At the ML-r2SCAN+rVV10 level, Al4SnSe7 (Pc) shows an atomisation energy per atom including spin-orbit effects of 3.96 eV atom⁻¹.
At the ML-r2SCAN meta-GGA level, Pt5IrMg2 (Pbam, No. 55) shows an atomisation energy per atom including spin-orbit effects of 4.98 eV atom⁻¹.
At the ML-r2SCAN meta-GGA level, Pd28MoNi2Sc7 (R3m, No. 160) shows an atomisation energy per atom including spin-orbit effects of 4.78 eV atom⁻¹.
According to ML-r2SCAN meta-GGA, Zr6AgNi (R-3m) has an atomisation energy per atom including spin-orbit effects of 5.17 eV atom⁻¹.